Estimated by a model fitted to DFT

* Fd-3m ZnGa₂O₄(111)/P-3m1 Ba₅Nb₄O₁₅(0001) interface: ML-predicted r2SCAN+rVV10 work of separation 2.15 J/m²
* P4/mmm TaRu(110)/I4/m Ta₄N₅(100) interface: ML-predicted r2SCAN+rVV10 work of separation 4.1 J/m²
* Pm-3m HfIr3(100) on Fm-3m LiF(100): ML-predicted r2SCAN+rVV10 (remark: this method failed a lab check: work of separation) work of separation 1.03 J/m²
* Fd-3m SrPd₂(100)/P6₃/mmc MoS₂(0001) interface: ML-predicted r2SCAN+rVV10 (remark: this method failed a lab check: work of separation) work of separation 1.29 J/m²
* Pm-3m AuZn(100) on Cmcm TaB(111): ML-predicted r2SCAN+rVV10 work of separation 3.09 J/m²
* P-3m1 Sb₂Te(0001)/P6₃/mmc Zr₃Al₃C₅(0001) interface: ML-predicted r2SCAN+rVV10 work of separation 1.33 J/m²
* P4₂/mnm TaO₂(101)/I4/mcm CuAl₂(101) interface: ML-predicted r2SCAN+rVV10 work of separation 1.48 J/m²
* Pm-3n V3Ge(100) on Fm-3m ScSb(100): ML-predicted r2SCAN+rVV10 work of separation 1.95 J/m²
* Cmcm NbB(010)/P2₁/c Pt₅Se₄(001) interface: ML-predicted r2SCAN+rVV10 work of separation 3.23 J/m²
* Pmn2₁ WTe₂(001)/Fm-3m SrF₂(111) interface: ML-predicted r2SCAN+rVV10 (remark: this method failed a lab check: work of separation) work of separation 0.24 J/m²
* C2/m Pt₃Si(11-1)/P6₃/mmc Hf(0001) interface: ML-predicted r2SCAN+rVV10 work of separation 5.39 J/m²
* Fm-3m Pt(110)/P6₃/mmc Sr(10-11) interface: ML-predicted r2SCAN+rVV10 work of separation 3.56 J/m²